Formula	Functional	Remark	Work of separation [J m-2]
Fm-3m Mg2Sn(111) on Pmmn Ag3Sn(100)	ML-r2SCAN+rVV10	this method failed a lab check	1.14
cubic PbTiO3(110)/hexagonal BN(0001) interface	ML-r2SCAN+rVV10	this method failed a lab check	0.37
P63/mmc Al5C3N(0001) on Fm-3m TiC(100)	ML-r2SCAN+rVV10	this method failed a lab check	1.64
Pnnm RuSb2(010) on Cc Cu2SiSe3(010)	ML-r2SCAN+rVV10	this method failed a lab check	0.76
hexagonal Mg(10-11)/tetragonal TaO2(100) interface	ML-r2SCAN+rVV10	this method failed a lab check	1.37
Fm-3m NbC(100) on P3221 CaIr2P2(10-10)	ML-r2SCAN+rVV10	this method failed a lab check	1.77
orthorhombic BaSiN2(010)/orthorhombic GeSe(100) interface	ML-r2SCAN+rVV10	this method failed a lab check	0.45
cubic AgCl(110)/cubic ZnS(110) interface	ML-r2SCAN+rVV10	this method failed a lab check	0.89
P63/mmc MnSb(10-10) on Pm-3m NdB6(111)	ML-r2SCAN+rVV10	this method failed a lab check	0.97
cubic Ag(110)/cubic ScPt3(100) interface, coincidence cell 3	ML-r2SCAN+rVV10	this method failed a lab check	2.90
hexagonal Ti5Si3(10-10)/rhombohedral B(11-20) interface	ML-r2SCAN+rVV10	this method failed a lab check	4.24
Fm-3m CaF2(111) on P-3m1 Co2AlSi2(01-11)	ML-r2SCAN+rVV10	this method failed a lab check	0.70
I4/mcm Mo5Ge3(101) on P213 CoSi(110)	ML-r2SCAN+rVV10	this method failed a lab check	3.65
I4/mcm RbN3(100) on I-42d CuBS2(101)	ML-r2SCAN+rVV10	this method failed a lab check	0.59
GaSe(0001) (P-6m2)/tetragonal SnO2(110) interface	ML-r2SCAN+rVV10	this method failed a lab check	0.33
rhombohedral SnSb2Te4(0001)/tetragonal ZnP2(001) interface	ML-r2SCAN+rVV10	this method failed a lab check	0.39
trigonal BeF2(10-10)/cubic CaS(100) interface, coincidence cell 2	ML-r2SCAN+rVV10	this method failed a lab check	0.98
cubic TiRe(110)/cubic GaAs(110) interface	ML-r2SCAN+rVV10	this method failed a lab check	2.96
orthorhombic MgB7(011)/rhombohedral NaInSe2(01-12) interface	ML-r2SCAN+rVV10	this method failed a lab check	1.31
hexagonal LaSeF(10-10)/hexagonal MoSe2(0001) interface	ML-r2SCAN+rVV10	this method failed a lab check	0.20
cubic Au(100)/tetragonal InGaSb2(100) [zincblende (110)] interface	ML-r2SCAN+rVV10	this method failed a lab check	1.49
cubic C(111)/tetragonal Ba3SiO5(112) interface	ML-r2SCAN+rVV10	this method failed a lab check	0.87
tetragonal VNi3(001)/cubic PbTiO3(100) interface	ML-r2SCAN+rVV10	this method failed a lab check	3.05
Pnnm CuSe2(010) on P4/mmm CuAu(101)	ML-r2SCAN+rVV10	this method failed a lab check	1.32